Cs3In2BiAs2 in Cmce, (010) surface
functional: ML-r2SCAN+rVV10
ionization energy: 1.9 eV

HgZn<sub>3</sub>O<sub>4</sub>(010) surface in Pmn2<sub>1</sub>, no. 31
functional: ML-DFT-r2SCAN
ionization energy: 5.9 eV

K<sub>2</sub>Zn<sub>21</sub>Se<sub>22</sub>(011) surface in Pm, no. 6
functional: ML-r2SCAN+rVV10
ionization energy: 5.4 eV

Y<sub>2</sub>ZnGeO<sub>6</sub>(110) surface in Pca2<sub>1</sub>, no. 29
functional: ML-r2SCAN+U
ionization energy: 5.9 eV